Crystal	Space group	Theory	Refractive index
Li2MnZrO4	Pc	ML-r²SCAN+U and HSE06	1.87
La2HgIrO6	P21/c	ML-PBEsol+U	2.82
K2YbMoO4(PO4)	Ibca	ML-HSE06	1.641
ZnSnTe2	R3m	ML-HSE06	3.44
Zr2WO4(AsO4)2	Pbcn	ML-r2SCAN	1.75
Sr2TiCrGe2O10	Cc	ML-r2SCAN	2.20
Rb2La2GeO5	C2/c	ML-r2SCAN	1.93
Ca2MnSnO6	R3	ML-HSE06, on the structure from r²SCAN, of the electrons alone, at long wavelengths	2.19
BiLaO3	P21/c	ML-r2SCAN	2.23
PbInVCl6	P312	ML-HSE06	2.03
RaWO4	P21/c	ML-r²SCANh, of the electrons alone, at long wavelengths	1.92
NZP-type BaTi4(PO4)6	-	ML-r2SCAN	1.88
C11H16O5	P-1	ML-r2SCAN	1.571
TaNi2Ag3Au2F18	C2/c	ML-HSE06	1.73
CaSc3Ga5TiO15	C2/m	ML-r²SCAN, of the electrons alone, at long wavelengths	1.97
Fr2ZnBr4	P21/c	ML-r²SCAN and r²SCAN+rVV10	1.73